Rough figures, taken from calculations and perturbed at random

C at a site normally held by N paired with a single H interstitial at nearest-neighbour distance in wurtzite AlN (P63mc) was studied in approximate HSE06, where its thermodynamic charge transition level (+1/0) from the valence band equals 0.87 eV. A nearest-neighbor pair of a H atom at an interstitial site and a La_Hf substitution in HfSiO4 (I41/amd) was studied in approximate HSE06, where its 0/-2 thermodynamic level (from VBM) equals 5 eV.